Calculated results with some random noise added

monoclinic HfO2 [P21/c], N_O-Ta_Hf pair | approximate HSE06 | ε(0/-1) referenced to the valence band edge 5.25 eV
3C-SiC, oxygen at a carbon site | approximate HSE06 | CBM-referenced depth of ε(+1/0) -0.03 eV
HfZrO4, Au in interstitial configuration in charge state +3, ordered ferroelectric | approximate r2SCAN (remark: r2SCAN's barrier changed by +0.33 eV from the smaller supercell to the larger, so it may not be converged in the cell's size) | migration barrier (along [1 0 0]) 2.27 eV